Rough figures, taken from calculations and perturbed at random.

With approximate r²SCAN, the highest transition-state energy among solute hops for S migration by the vacancy mechanism in HfO2 (Pca21, polar orthorhombic, on O's site, paired with a vacancy of O, charge 0) (remark: At the highest saddle the closed shell isn't the lowest electronic state) is about 1.8 eV.
Next is an orthorhombic NiGe(001) contact to monoclinic AlGa$_3$N$_4$(010) [wurtzite (11-20)] (remark: this method failed a lab check: a barrier's change between two metals on one substrate), where approximate r2SCAN+rVV10 with HSE06 band edges puts the p-type Schottky barrier height at 2.1 eV.
At the approximate r2SCAN+rVV10 with HSE06 band edges level, the valence band offset (bottom layer relative to the top layer) for the 2D heterostructure W$_{0.25}$Mo$_{0.75}$S$_2$/WS$_2$ (remark: this method failed a lab check: barrier for holes) is 0.63 eV.
Next is the complex formed by a Ge dopant on a Ga site and a C dopant on a N site in wurtzite gallium mononitride, where approximate r²SCAN puts the lowest energy found at a separation of 3.23 Å relative to the nearest-neighbor pair (charge state 0) at about 0.62 eV.
The upper bound to the energy barrier for 2D migration in the (1 0 0) plane that approximate r²SCAN assigns to diffusion of O-site N via O vacancies in θ-aluminium oxide (+1 charge state) is 3.65 eV.
Using approximate r2SCAN+rVV10 with HSE06 band edges, we find that the conduction band offset (film relative to the substrate) for cubic PtP$_2$(110) with a cubic ScAuSn(110) overlayer is about -0.74 eV.
For the complex formed by a N dopant on an O site and a F dopant on an O site in HfZrO$_4$ (hafnium zirconate) (Pc, ordered alloy structure), approximate r²SCAN gives the metastable (3+/4+) thermodynamic transition level above the valence band edge as 0.7 eV.
Approximate r²SCAN predicts the association energy (C$_\text{O}$ (q = +4) + Y$_\text{Al}$ (q = 0) → (C$_\text{O}$-Y$_\text{Al}$) (q = +4), positive means attraction) for the complex formed by an Y dopant on an Al site and a C dopant on an O site in α-aluminium oxide (remark: C_O–Y_Al(+4) may not be converged; the host may rearrange around C_O–Y_Al(+4); C_O(+4) may not be converged) to be about 0.7 eV.
The table lists the approximate HSE association energy (neutral pair from neutral constituents, positive means attraction) for the complex formed by a P dopant on a Si site and a Ga dopant on a Si site in zinc-blende SiGe (ordered alloy structure) (remark: Ga_Si–P_Si(0) can rearrange into a lower defect; P_Si(+1) can rearrange into a lower defect) as about 1.10 eV.
